Within ML-r2SCAN meta-GGA, Cd3MgO4 [Pmn21] is found to have a P-wave velocity V_P of 4.95 km s⁻¹.

Pt₃Sn(111)/rock salt-structured TiC(001) was studied in ML-r2SCAN+rVV10 (remark: this method failed a lab check), where its interfacial work of adhesion (bounded above by 2γ of the metal) equals 2.44 J/m^2.

Sc₅AgSe₄ [I4/m, No. 87] was studied in ML-r2SCAN+rVV10, where its solar energy absorption of an opaque layer equals 49.7 %.

Within ML-r2SCAN meta-GGA, MnOPt10 [Pmmm] is found to have an unscreened Drude plasma frequency ħω_p of 4.88 eV.